{"formula": "LaScO3 (001) covered by Sn (100)", "xc": "ML-r²SCAN+rVV10 with HSE06 band edges", "n-type barrier height [eV]": 2.3}
{"formula": "Bi(0001) on NaCl(001) (rock salt structure)", "xc": "ML-r²SCAN+rVV10 with HSE06 band edges", "n-type barrier height [eV]": 3.2}